Calculated results with some random noise added

Compound & Space group & Case & Functional & (2+/+) level relative to the valence band maximum [eV] \\
\hline
4H-SiC & P63mc & C on Si's site next to C on Si's site & approximate hybrid DFT (HSE06) & -0.04 \\